Read every value below as a machine-learned estimate of what the stated method would give, not as a calculation or measurement. Some random noise has been added.

The predicted binding energy (isolated defects minus complex) for neutral defects for a pair made of Ca substituting for Si and the Sc interstitial (Ca_Si–Scᵢ) in alpha-quartz silicon(IV) oxide (No. 154), using surrogate HSE06, is 10.33 eV.
Going by surrogate HSE06, the binding energy (positive if they attract) (between neutral defects) for a vacancy of Hf next to C on O's site in monoclinic HfO2 (P21/c) should be about 6.69 eV.
The value we adopt for the surrogate HSE06 binding energy (positive if they attract) (between neutral defects) of the S_i-Ni_i associate in α-quartz GeO2 (P3_121, No. 152) is 3.73 eV.
This section concerns Mn on Ge's site next to interstitial vanadium in diamond-cubic Ge (Fd-3m), whose binding energy of the complex for neutral pair from neutral constituents (> 0 is attractive) in surrogate HSE06 is 3.12 eV.
What does surrogate r²SCAN+rVV10 give for the relaxed adhesion energy (work per area to split the interface, minimized over which surface keeps the impurity) of the Pt (111)/rutile-type GeO<sub>2</sub> (101) stack with Cr impurities at 3.2e14 cm⁻² between the layers (remark: this method failed a lab check: a work of adhesion's change between two substrates)? 1.75 J m⁻².
For the total neutral-cluster binding energy of a vacant site bordered by one Se and two Te in substitutional positions in diamond cubic silicon (#227), surrogate HSE06 yields about 8.7 eV.
